WYBaKO6 in No. 216 by ML-hybrid DFT (HSE06) => predicted VBM–CBM gap 3.90 eV
Ge3SiTe4 in No. 31 by ML-hybrid DFT (HSE06) => predicted VBM–CBM gap 0.53 eV
Ac2LiNaO2F4 in No. 2 by ML-hybrid DFT (HSE06) => predicted VBM–CBM gap 5.89 eV
Mg5Zn2As2S4 in P-3m1 by ML-G0W0 with spin-orbit coupling => predicted VBM–CBM gap 1.80 eV
Ca2NiCs3Sb3 in No. 38 by ML-hybrid DFT (HSE06) => predicted VBM–CBM gap 1.17 eV
Na3Si2B6 in P-3m1 by ML-GW (G0W0@r2SCAN) => predicted VBM–CBM gap 2.31 eV
C19H16O in No. 9 by ML-hybrid DFT (HSE06) => predicted VBM–CBM gap 3.60 eV
V7Hf4AgTe28 in No. 1 by ML-hybrid DFT (HSE06) => predicted VBM–CBM gap 0.00 eV
Li3Na5Br8 in No. 166 by ML-GW (G0W0@r2SCAN) => predicted VBM–CBM gap 7.32 eV
UPa3GaAg3MoI5 in Pmn21 by ML-hybrid DFT (HSE06) => predicted VBM–CBM gap 0.00 eV
PbAl4O7 in C2/c by ML-hybrid DFT (HSE06) => predicted VBM–CBM gap 4.74 eV
Sc2NiSbO6 in No. 1 by ML-G0W0 with spin-orbit coupling => predicted VBM–CBM gap 2.39 eV
C14H10N2OS in No. 7 by ML-hybrid DFT (HSE06) => predicted VBM–CBM gap 3.24 eV
NaLi3Mg14H46Ru7 in No. 194 by ML-hybrid DFT (HSE06) => predicted VBM–CBM gap 4.21 eV
ScGeTe3 in No. 11 by ML-hybrid DFT (HSE06) => predicted VBM–CBM gap 0.00 eV
Tm4Si4O11 in No. 1 by ML-G0W0 with spin-orbit coupling (remark: 4f levels left out) => predicted VBM–CBM gap 3.40 eV